Source of all values: a machine-learned model estimating the named method's output, not calculations or measurements. Some random noise has been added.

System: Si (Fd-3m) containing F at a site normally held by Si and vanadium on a host lattice site as nearest neighbours; functional: estimated HSE06; neutral complex binding energy: about 2.8 eV.
The value we adopt for the estimated r2SCAN+rVV10 relaxed work of separation (impurity left on the energetically preferred surface) of the In(101)/NaF(001) (rock salt structure) boundary decorated with 13.1 F atoms per square nanometre (remark: this method failed a lab check: a work of adhesion's change between two substrates) is 0.60 J/m2.
As for the HfGe/Si(001) interface with a single Zr interstitial (remark: an idealized interface), the interfacial segregation energy (energy at the preferred interface site, taking the semiconductor interior as zero) with estimated r2SCAN comes out at -3.7 eV.
Density functional theory with estimated r2SCAN puts the interface segregation energy (referenced to the dopant inside the semiconductor, negative if the best interface site attracts it) for a single Nb interstitial in the interfacial region of La (fcc)/Si(110) (remark: an idealized interface) at -1.6 eV.
We report the estimated HSE06 neutral binding energy (referenced to the two isolated neutral defects, positive if pairing is favoured) for the nearest-neighbour pair of S occupying one O site and substitutional Ag on the N site in Si2N2O (Cmc21) as 0.63 eV.
Turning to the Au(111)/C49-type TiSi2(001) boundary decorated with H at an areal density of 11.8 nm^-2 (remark: not checked against measurements), the estimated r2SCAN relaxed interfacial work of separation amounts to 1.0 J/m².
Method: estimated HSE06; property: binding energy; structure: a pair of adjacent defects in silicon comprising N occupying one Si site and substitutional Ge on the Si site (remark: all defects neutral); value: 0.0 eV.
Density functional theory with estimated r2SCAN+rVV10 puts the relaxed film-substrate work of separation for the Pt(001)-on-scheelite-type SrMoO4(112) interface carrying 1.1e15 P atoms per square centimetre (remark: this method failed a lab check: a work of adhesion's change between two substrates) at 0.42 J/m2.
At the estimated HSE06 level, the neutral-pair binding energy for Be substituting for Ge directly beside the Cu_Ge substitutional defect in Ge is 0.15 eV.
Our estimated r2SCAN estimate of the segregation energy per dopant atom for Sc at an interstitial site sitting between the FeB4 (relaxed from COD 1512396) film and the Si(110) surface (remark: an idealized interface) is -1.8 eV.
At the estimated r2SCAN level, the work of separation (relaxed, with the impurity staying on whichever surface gives the lower energy) for Nb(110) bonded to PtCoO2(01-12) (delafossite structure) with 13.8 atoms of B per square nanometre in between (remark: not checked against measurements) is about 1.97 J/m2.
According to estimated r2SCAN, the interfacial dopant segregation energy for Se substituting for Ge placed at the Ni2Si-on-Ge(001) interface (remark: an idealized interface) equals -2.7 eV.
[estimated HSE06] The pair binding energy for a complex of a single Nb adatom and the N_Se substitutional defect at nearest-neighbour separation in monolayer WSe2 (remark: all defects neutral) is about 1.9 eV.
